{"compound": "NiZnLa₂S₅", "space_group": "Cmc2₁", "system": "neutral S vacancy, μ_S at the S-rich limit", "method": "ML-r2SCAN+rVV10", "E_form [eV]": 2.3}
{"compound": "Na(110) in contact with BeO(11−20)", "method": "ML-r2SCAN+rVV10 with HSE06 band edges", "barrier height ΦBn [eV]": 3.5}
{"compound": "Al₂O₃–crystalline NbTiN₂ interface, interfacial oxygen 2 nm⁻²", "method": "ML-r2SCAN", "remark": "a learned potential made the glass", "unrelaxed W_sep [J/m2]": 2.8}
{"compound": "SnNi₃V₃Ca₂O₁₄", "space_group": "P-3m1", "method": "ML-r2SCAN+U", "hole effective mass [m0]": 9}
{"compound": "Al4Fe3Pt8", "space_group": "Pccn", "system": "neutral Pt vacancy, Pt-rich", "method": "ML-r2SCAN", "E_form [eV]": 1.5}
{"compound": "amorphous HfScTaOx (Hf:Sc:Ta = 89:8:3)", "method": "ML-r2SCAN", "remark": "a learned potential made the glass", "static dielectric constant": 19}
{"compound": "ordered Zr₀.₅Ti₀.₅Sb₀.₅As₀.₅", "space_group": "P6₃mc", "method": "ML-r2SCAN", "ωp [eV]": 2.3}
{"compound": "Pb(111)/1L-GaS", "method": "ML-r2SCAN+rVV10 with HSE06 band edges", "remark": "this method failed a lab check", "barrier height ΦBn [eV]": 0.5}
{"compound": "(105)-oriented Pt₂CoIn₅Al₁₀Mg₃ surface", "space_group": "I4/mmm", "method": "ML-r2SCAN", "surface energy per unit area [J/m2]": 0.9}
{"compound": "ScCuS₂", "space_group": "P3m1", "system": "P at the S position, under the most favorable growth conditions for the defect", "method": "ML-r2SCAN with HSE06 band edges", "remark": "further charges may be stable", "defect formation energy E^f for a mid-gap Fermi level [eV]": 0.7}
{"compound": "amorphous Co–B (92 at.% Co and 8 at.% B)", "method": "ML-r2SCAN", "remark": "a learned potential made the glass", "density [g/cm³]": 8.7}
{"compound": "Sr2PdZrS6", "space_group": "P21/c", "system": "S migration by the vacancy mechanism, charge: -2, path: the easiest", "method": "ML-r2SCAN on a learned potential's paths", "activation energy for migration [eV]": 0.8}
{"compound": "amorphous SiO2/HfO2 with an oxide layer of 75% Mo and 25% Ce", "method": "ML-r2SCAN", "remark": "a learned potential made the glass; this method failed a lab check; the HfO2 is largely crystalline", "threshold-voltage change (ΔVTH) [V]": -0.40}
{"compound": "CuY₃GeSe₇", "space_group": "P6₃", "system": "Sb at the Ge position", "method": "ML-r2SCAN with HSE06 band edges", "remark": "further charges may be stable", "(+1/0) charge transition level above the VBM [eV]": 1.2}
{"compound": "TlCrV2O7", "space_group": "P2/c", "method": "ML-r2SCAN+U", "modulus of rigidity (G) [GPa]": 32}
{"compound": "AlLiSe₂", "space_group": "I-42d", "system": "Al antisite on the Se site", "method": "ML-HSE06", "remark": "further charges may be stable", "(0/−1) charge transition level above the VBM [eV]": 2.9}